Neural-network predictions for known or invented materials (not simulated directly)

With ML-r2SCAN with HSE06 band edges, we obtain for a S_i center in Mg4CaS5 (I-4m2) (optimal growth conditions for forming the defect) (remark: further charges may be stable) an E_form (EF at midgap) of 1.27 eV.